Ge1 Na2 Te4 Zn1 (I-42m)
functional: ML-r2SCAN+rVV10
valence-band hole effective mass within the ab plane: 0.53 mₑ

C1 O1 Tl2 (R-3m)
functional: ML-r2SCAN meta-GGA
valence-band hole effective mass within the ab plane: 0.61 mₑ

B1 Bi3 O6 (R-3)
functional: ML-r2SCAN meta-GGA
valence-band hole effective mass within the ab plane: 1.71 mₑ

Ag2 F8 U1 (I4/mmm)
functional: ML-r2SCAN meta-GGA
valence-band hole effective mass within the ab plane: 6.6 mₑ

Fr2 O6 Sb1 Ta1 (P4/mmm)
functional: ML-r2SCAN meta-GGA
valence-band hole effective mass within the ab plane: 2.05 mₑ

Ag2 As2 In6 S11 (P61)
functional: ML-r2SCAN meta-GGA
valence-band hole effective mass within the ab plane: 3.4 mₑ

Li2Ba2Nb4O13 (I4/mmm)
functional: ML-r2SCAN meta-GGA
valence-band hole effective mass within the ab plane: 2.27 mₑ

Cl6 Co1 Pb2 (P-31m)
functional: ML-r2SCAN+U+rVV10
valence-band hole effective mass within the ab plane: 2.57 mₑ

As3 Co2 O12 Sb1 (P42/mnm)
functional: ML-r2SCAN+U
valence-band hole effective mass within the ab plane: 11.3 mₑ

FrMgBr3 (P63/mmc)
functional: ML-r2SCAN+rVV10
valence-band hole effective mass within the ab plane: 1.67 mₑ

Cr1 La1 O6 Te1 (P-31c)
functional: ML-r2SCAN+U
valence-band hole effective mass within the ab plane: 7.1 mₑ

Cl1 F1 H1 La1 (R-3m)
functional: ML-r2SCAN+rVV10
valence-band hole effective mass within the ab plane: 3.3 mₑ

MgGa2SiAs4 (I-42m)
functional: ML-r2SCAN meta-GGA
valence-band hole effective mass within the ab plane: 0.46 mₑ

K5CuSb2 (P-31m)
functional: ML-r2SCAN+rVV10
valence-band hole effective mass within the ab plane: 4.2 mₑ

O3 S1 (P4/ncc)
functional: ML-r2SCAN meta-GGA
valence-band hole effective mass within the ab plane: 6.7 mₑ

Ca1 Ge1 Te4 Tl2 (I-42m)
functional: ML-r2SCAN+rVV10
valence-band hole effective mass within the ab plane: 0.35 mₑ

F9 In2 Mg1 Mn1 Ti1 (I4/mmm)
functional: ML-r2SCAN+U
valence-band hole effective mass within the ab plane: 6.2 mₑ

Ag1 Ho1 S2 (R-3m)
functional: ML-r2SCAN+rVV10
valence-band hole effective mass within the ab plane: 0.78 mₑ

F12 P2 Sr1 (P-4m2)
functional: ML-r2SCAN+rVV10
valence-band hole effective mass within the ab plane: 9.9 mₑ

I8 Mg3 Mn1 (R-3m)
functional: ML-r2SCAN+U+rVV10
valence-band hole effective mass within the ab plane: 1.21 mₑ

Bi1 Cs3 O4 (P63/mcm)
functional: ML-r2SCAN meta-GGA
valence-band hole effective mass within the ab plane: 9.2 mₑ

Br1 F6 In1 (R-3m)
functional: ML-r2SCAN meta-GGA
valence-band hole effective mass within the ab plane: 5.0 mₑ

Cs5 I1 O2 Pd1 (P4/mmm)
functional: ML-r2SCAN+rVV10
valence-band hole effective mass within the ab plane: 3.8 mₑ

FrNaF2 (P4/nmm)
functional: ML-r2SCAN meta-GGA
valence-band hole effective mass within the ab plane: 3.01 mₑ

K3As2Br6Cl3 (P-3m1)
functional: ML-r2SCAN+rVV10
valence-band hole effective mass within the ab plane: 1.64 mₑ

Mg1 Mn1 O6 Te1 (P42nm)
functional: ML-r2SCAN meta-GGA
valence-band hole effective mass within the ab plane: 2.11 mₑ

Cs2 I7 Mg2 Tl1 (I4/mmm)
functional: ML-r2SCAN+rVV10
valence-band hole effective mass within the ab plane: 0.95 mₑ

TlCo(SO4)2 (P-3)
functional: ML-r2SCAN+U
valence-band hole effective mass within the ab plane: 6.0 mₑ

Br2 H1 Tl3 (P-3m1)
functional: ML-r2SCAN+rVV10
valence-band hole effective mass within the ab plane: 0.47 mₑ

Ba1 O6 Te1 Ti1 (P312)
functional: ML-r2SCAN meta-GGA
valence-band hole effective mass within the ab plane: 4.0 mₑ

O6 Rb2 Te1 Zr1 (R-3)
functional: ML-r2SCAN meta-GGA
valence-band hole effective mass within the ab plane: 3.8 mₑ

Lu1 O4 Pa1 (P4/mmm)
functional: ML-r2SCAN meta-GGA
valence-band hole effective mass within the ab plane: 1.05 mₑ